To the reader: each result here is what a machine-learned model estimates the named functional would give, not a calculation or measurement. Some random noise has been added.

For the work of separation after relaxation for Pd(111) on rutile-type RuO2(100) with F at 1.00 monolayer coverage trapped beneath the film (remark: this method has passed no lab check, and failed one on pairs that react), the ML-predicted r2SCAN+rVV10 value is about 1.8 J/m2.
Method: ML-predicted r2SCAN; property: relaxed separation energy per unit area; structure: the NiAl(110)/olivine-type BeAl2O4(100) interface with B at 5.2 atoms per nm² (remark: not checked against measurements); value: 1.18 J/m².
For an overlayer of W(110) on LaAlO3(11-20) (rhombohedral perovskite structure) with Cl at 9.9 atoms per nm² at the buried interface (remark: not checked against measurements), we find the ML-predicted r2SCAN interfacial work of separation to be 0.4 J/m².
With exchange and correlation described by ML-predicted r2SCAN, the interfacial work of separation for the Ni(001)-on-PdCoO2(01-12) (delafossite structure) interface carrying F at 13.8 atoms per nm² (remark: not checked against measurements) is 0.7 J/m2.
Going by ML-predicted r2SCAN, the work of separation (relaxed, with the impurity staying on whichever surface gives the lower energy) for Ta(110) bonded to MgAl2O4(001) (spinel structure) with 1.2e15 atoms/cm² of H in between (remark: not checked against measurements) should be 0.0 J/m².
System: the Pt(001)/HfO2(-111) (baddeleyite structure) interface after the addition of O at 0.56 monolayer coverage (remark: this method failed a lab check: a work of adhesion's change between two substrates); functional: ML-predicted r2SCAN+rVV10; relaxed separation energy per unit area: about 1.31 J/m2.
For Pt(111)/B-type pentoxide-type Nb2O5(111) with H impurities at 1.3e15 cm⁻² between film and substrate (remark: this method failed a lab check: a work of adhesion's change between two substrates), we find the ML-predicted r2SCAN+rVV10 relaxed adhesion energy (work per area to split the interface, minimized over which surface keeps the impurity) to be 0.48 J/m².
The relaxed adhesion energy (work per area to split the interface, minimized over which surface keeps the impurity) for the Ag(001)/SiO2(111) (α-cristobalite structure) interface after the addition of 1.1e15 F atoms per square centimetre (remark: not checked against measurements), according to ML-predicted r2SCAN, is 0.7 J/m2.
At the ML-predicted r2SCAN level, the relaxed work of separation for Sb(0001) on Sr-ended cubic perovskite-type SrMoO3(001) with P at an areal density of 2.4 nm^-2 where the two meet (remark: not checked against measurements) is about 0.38 J/m2.
ML-predicted r2SCAN | a film of Ag(001) on fluorite-type CaF2(111) with 1.3e15 F atoms per square centimetre at the interface (remark: not checked against measurements) | separation energy per unit area (after relaxation, impurity kept on the side that minimizes the energy) | 0.5 J/m²
The entry for an interface holding 5.3 atoms/nm² of O between RuAl(110) and Hf-ended SrHfO3(101) (orthorhombic perovskite structure) (remark: not checked against measurements) records the ML-predicted r2SCAN relaxed film-substrate work of separation as 0.9 J/m2.
